Output of a DFT surrogate for materials that may not exist (not first-principles results):

With ML-r²SCAN+rVV10, we obtain for CuInSe2(101) with a NbSb2(20-1) overlayer (remark: this method failed a lab check) a work of separation of 0.7 J/m².